Estimates for ideal, clean interfaces

- P-6m2 MoC(10-11) on I41/a BaMoO4(101): surrogate r2SCAN+rVV10 (remark: this method failed a lab check: work of separation) work of separation 1.11 J/m²
- hafnium diboride (10-11) grown on SrCuAs(10-10): surrogate r2SCAN+rVV10 (remark: this method failed a lab check: work of separation) work of separation 1.57 J/m²
- vanadium monoboride (111) grown on PtSb(10-10): surrogate r2SCAN+rVV10 work of separation 2.11 J/m²
- zirconium(0001) on a lithium gallate (010) substrate: surrogate r2SCAN+rVV10 (remark: this method failed a lab check: a work of adhesion's change between two substrates) work of separation 3.38 J/m²
- copper(II) sulfide (0001) grown on LuMg(100): surrogate r2SCAN+rVV10 work of separation 4.79 J/m²
- Nb3B4(001) grown on ZrPtGe(001): surrogate r2SCAN+rVV10 work of separation 3.96 J/m²
- SRO(010) grown on zirconium digermanide (010): surrogate r2SCAN+rVV10 work of separation 4.79 J/m²
- titanium digermanide (010) grown on t-ZrO2(001): surrogate r2SCAN+rVV10 (remark: this method failed a lab check: work of separation) work of separation 1.28 J/m²
- I4/mcm Mo5Si3(110) on C2/m Pt3Si(110): surrogate r2SCAN+rVV10 work of separation 4.12 J/m²
- Fm-3m Ir(110) on Fm-3m Rh2P(110): surrogate r2SCAN+rVV10 work of separation 4.71 J/m²
- ilmenite-type calcium stannate (01-12) grown on InPS4(100): surrogate r2SCAN+rVV10 work of separation 0.37 J/m²
- Pm-3m TiRe(100) on P-43m Cu3NbSe4(100): surrogate r2SCAN+rVV10 (remark: this method failed a lab check: work of separation) work of separation 1.97 J/m²
- strontium hafnate (010) grown on cesium hydride (100): surrogate r2SCAN+rVV10 work of separation 0.67 J/m²
- P-62m Pd2Si(11-21) on P63/mmc Mg(0001): surrogate r2SCAN+rVV10 work of separation 2.26 J/m²
- Co2AlSi2(11-20) grown on titanium aluminum carbide 312 (0001): surrogate r2SCAN+rVV10 work of separation 4.38 J/m²
- ruthenium aluminide (111) grown on zirconium digermanide (001): surrogate r2SCAN+rVV10 work of separation 3.75 J/m²
- iridium(110) grown on BaSiN2(010): surrogate r2SCAN+rVV10 (remark: this method failed a lab check: work of separation) work of separation 1.05 J/m²
- beryllium(0001) grown on orthorhombic calcium stannate (100): surrogate r2SCAN+rVV10 (remark: this method failed a lab check: work of separation) work of separation 2.6 J/m²
- LaCu2(10-11) grown on barium orthoplumbate (001): surrogate r2SCAN+rVV10 (remark: this method failed a lab check: work of separation) work of separation 2.13 J/m²
- Fm-3m Pd(110) on I4/mcm Mo2B(211): surrogate r2SCAN+rVV10 work of separation 4.38 J/m²
- ScPt(110) grown on V3Ge(100): surrogate r2SCAN+rVV10 work of separation 3.33 J/m²
- diyttrium carbide (0001) grown on platinum manganese (110): surrogate r2SCAN+rVV10 work of separation 3.13 J/m²
- BaAgP(10-12) grown on arsenic triselenide (010): surrogate r2SCAN+rVV10 work of separation 0.9 J/m²
- zinc(0001) on a corundum-type alumina(11−20) substrate: surrogate r2SCAN+rVV10 (remark: this method failed a lab check: a work of adhesion's change between two substrates) work of separation 0.67 J/m²
- Pm-3m VRh3(110) on I-4 ZnGa2Se4(100): surrogate r2SCAN+rVV10 (remark: this method failed a lab check: work of separation) work of separation 2.02 J/m²
- Al3Sc(111) on a Si-terminated cobalt monosilicide (111) substrate: surrogate r2SCAN+rVV10 (remark: this method has passed no lab check, and failed one on pairs that react) work of separation 3.27 J/m²
- rhodium silicide (110) grown on thorium mononitride (110): surrogate r2SCAN+rVV10 work of separation 2.48 J/m²
- magnesium(0001) on a boron oxide (01−11) substrate: surrogate r2SCAN+rVV10 (remark: this method failed a lab check: a work of adhesion's change between two substrates) work of separation 0.32 J/m²
- P6/mmm MgB2(10-11) on R-3m Y2C(0001): surrogate r2SCAN+rVV10 work of separation 2.46 J/m²
- P-6m2 WC(11-20) on R-3m La2GeI2(0001): surrogate r2SCAN+rVV10 (remark: this method failed a lab check: work of separation) work of separation 0.57 J/m²
- body-centered cubic tungsten(110) grown on lithium zinc nitride (110): surrogate r2SCAN+rVV10 (remark: this method failed a lab check: work of separation) work of separation 2.85 J/m²
- Ba3P2O8(0001) grown on Mg2PN3(100): surrogate r2SCAN+rVV10 work of separation 0.77 J/m²